# Approximate values from a learned model for real and hypothetical materials (not simulated directly)

Y3BiSe2O10 (P1)
functional: ML-r2SCAN+rVV10, without spin-orbit coupling, over all directions
mean electron effective mass: 1.8 m_e

largely disordered Ta3Pb/a-Al2O3 interface
functional: ML-r²SCAN
remark: a learned potential made the glass; this method failed a lab check
effective work function: 4.0 eV